A fitted model's guesses for materials that may not exist:

Compound & Space group & Functional & Shear modulus [GPa] \\
\hline
AlSn₇W₃O₂₂ & P4₂/mnm & ML-r2SCAN meta-GGA & 105 \\
Mg₅As₂Te₂ & Cmce & ML-r2SCAN meta-GGA & 23.3 \\
Pt14PTe13 & R3 & ML-r2SCAN meta-GGA & 21.7 \\
V6GaSn & Pm-3 & ML-r2SCAN meta-GGA & 66 \\
Sr2Zn3Sn8Hg3Sb12As4 & P-1 & ML-r2SCAN meta-GGA & 21.3 \\
CuInTe & R3̄m & ML-r2SCAN+rVV10 & 15.1 \\
Ba₂Mg₄Ge₃Bi & P4̄m2 & ML-r2SCAN meta-GGA & 28.1 \\
Cs₃TlSb₂O₆ & C2/m & ML-r2SCAN meta-GGA & 14.2 \\
CaRhIn₂ & Pnma & ML-r2SCAN meta-GGA & 34.3 \\
V(SO₄)₂ & P1 & ML-r2SCAN+U & 26.2 \\
Ca3AgO & Pm-3m & ML-r2SCAN meta-GGA & 28.5 \\
Y5InSe4 & I4/m & ML-r2SCAN meta-GGA & 42.9 \\